## MnSi on AlGaAs2(110)
ML-r2SCAN results
specific interfacial energy: 2.2 J/m^2

## Pd5In3 in contact with Si (111), with Sb segregation
ML-r2SCAN results
specific interfacial energy: 0.4 J/m^2

## tetragonal Te21Mo14W2Se3 (P4/mmm), Mo–Te exchange defect, charge: 0
ML-r2SCAN results
formation energy of a close antisite pair: 4.5 eV

## monoclinic CsAgCl4 (C2/c)
ML-HSE06 results
estimated Eg: 2.1 eV

## tetragonal Hg4OF6 (I-4m2)
ML-r2SCAN results
E_form: -1.4 eV atom⁻¹

## rhombohedral PtHf2TiN4 (R-3m)
ML-r2SCAN results
compression modulus: 246 GPa

## amorphous Ti77Bi23 oxide
ML-r2SCAN results
remark: a learned potential made the glass
ε(0): 33

## amorphous AgSiTeSe (atomic ratio Ag:Si:Te:Se = 9:54:23:14)
ML-r²SCAN+rVV10 results
remark: a learned potential made the glass
mass density (ρ): 4.3 g cm⁻³